Zn (10$\bar{1}$0) contact to monolayer HfSe$_2$
functional: ML-r2SCAN+rVV10
rigid work of separation: 0.43 J m-2

tetragonal RaSr$_3$Cl$_8$ (I4/mmm, No. 139)
functional: ML-r2SCAN+rVV10
effective mass of electrons: 0.54 m_e

P3121 IrGe4(10-11) on R-3m CdCN2(01-12)
functional: ML-r2SCAN+rVV10
remark: this method failed a lab check
separation work: 0.83 J m-2

Ta$_2$Ni (110)/CaPtF$_6$ (01$\bar{1}$2) stack
functional: ML-r2SCAN+rVV10
remark: this method failed a lab check
separation work: 5.61 J m-2